Machine-learning estimates, not calculations

With estimated r2SCAN, we obtain for Mo on interstitial sites in the +3 charge state in Al2O3 (θ-phase) a long-range migration barrier of 1.48 eV.